Estimated by a model fitted to DFT

HfO2 (Pca21), La on Hf's site next to interstitial F by ML-predicted HSE06 -> complex binding energy for Fermi level in the middle of the gap (positive = bound) 0.47 eV